ML-r2SCAN+rVV10 predicts that the interface between La(111) and Y2SiO5(001) (X2 oxyorthosilicate type) has an equilibrium interfacial distance d0 of 2.12 Å. ML-r2SCAN predicts that a neutral O vacancy defect in InAl(BO3)2 (P-31c, No. 163) has a net moment change per monovacancy (ΔM_vac) of 0.002 Bohr magnetons. ML-HSE06 predicts that Na2MgSiSe4 (I-4, No. 82) has a predicted Eg (direct) of 3.69 eV. ML-r2SCAN+rVV10 gives Sc4Zn5Sn3Sb5P3 (I2_12_12_1, No. 24) a predicted Eg (direct) of 0.56 eV. ML-r2SCAN+rVV10 shifted to the HSE06 gap predicts that C12H12VO6 (C2221) has a long-wavelength refractive index of 1.73. ML-r2SCAN shifted to the HSE06 gap gives RbAgSeO4 (P31c, No. 159) a direct absorption onset at α = 1 μm⁻¹ of 4.58 eV. ML-r2SCAN gives BaSrPF (P4/nmm, No. 129) a me* in the ab plane of 0.39 m_0. ML-r2SCAN+rVV10 predicts that amorphous Hf0.47Sr0.32La0.21O1.575 (remark: a learned potential made the glass) has an average bond length d_avg of 2.330 Å. ML-r2SCAN gives Y3Zr2Ta6Sn4 (P3m1, No. 156) a longitudinal sound velocity of 4.23 km/s. ML-r2SCAN predicts that Lu3ZrO6 (P-42m, No. 111) has a T_Debye of 394 K. an ML model of an independent-particle absorption spectrum (r2SCAN, shifted to HSE06's gap) predicts that Sr3Pb4O7 (Cmc2_1, No. 36) has a Δn(589 nm) of 0.087. ML-r2SCAN+U gives a (110)-oriented surface of MoSeO4 (Pnma, No. 62) a predicted surface bandgap Eg of 1.67 eV.